Estimates for ideal, clean interfaces

YGa2(10-11) on a WB2(0001) substrate; surrogate r2SCAN+rVV10; interface separation energy 3.64 J/m^2
I-42d ZnSnAs2(110) on Ibam SiSe2(010); surrogate r2SCAN+rVV10; interface separation energy 0.18 J/m^2
C2/m CoGe(100) on P63/mmc V2GaC(0001); surrogate r2SCAN+rVV10; interface separation energy 4.55 J/m^2
Fm-3m TbTe(100) on Pm-3m LaMg(100); surrogate r2SCAN+rVV10; interface separation energy 1.19 J/m^2
Pnnm CuSe2(010) on P-3m1 Ti2O(10-10); surrogate r2SCAN+rVV10; interface separation energy 4.65 J/m^2
P63/mmc V2GaC(0001) on Fm-3m RbBr(100); surrogate r2SCAN+rVV10 (remark: this method failed a lab check: work of separation); interface separation energy 0.53 J/m^2
SrPd2(110) on a LaPb3(110) substrate; surrogate r2SCAN+rVV10; interface separation energy 1.96 J/m^2
BiOI(001) on a FeSi(100) substrate; surrogate r2SCAN+rVV10; interface separation energy 0.6 J/m^2
Be(0001) on Li2CO3(001) (zabuyelite structure); surrogate r2SCAN+rVV10 (remark: this method failed a lab check: a work of adhesion's change between two substrates); work of interfacial separation per unit area 0.29 J/m^2
P63/mmc Ru(0001) on R-3c Ni3C(11-23); surrogate r2SCAN+rVV10; interface separation energy 4.76 J/m^2
TiAl(101)/Ga2O3(010) (β-gallia type) interface; surrogate r2SCAN+rVV10 (remark: this method failed a lab check: a work of adhesion's change between two substrates); work of interfacial separation per unit area 3.07 J/m^2
MgO(100) on a tetragonal GeO2(100) substrate; surrogate r2SCAN+rVV10; interface separation energy 0.84 J/m^2